Rough figures, taken from calculations and perturbed at random

Formula	Symmetry	Case	Theory	Binding energy (positive if they attract) (Fermi level at the conduction band's bottom) [eV]
4H-carborundum	P63mc, No. 186	B_Si-S_C	approximate HSE06	1.56